Formula; Space group; Case; Theory; Remark; Result
Ba2Ra3Hf3Ge2Se15; P21/c; temperature: 300; ML-DFT-r2SCAN; -; κ_L (avg., isotopically pure, 300 K, r2SCAN-BTE) 0.47 W m⁻¹ K⁻¹
Na2Li2NiPtO4; Cc; -; ML-DFT-r2SCAN; -; effective mass of a hole (m*_h) 4.7 m_e
hexagonal SnPd; P6/mmm, no. 191; (10-10) surface; ML-DFT-r2SCAN; -; work function Φ 4.36 eV
monoclinic Ti2Gd2O7; C2/m, no. 12; H_i center; ML-DD-RSH-CAM; further charges may be stable; ε(+1/0) − E_v 4.96 eV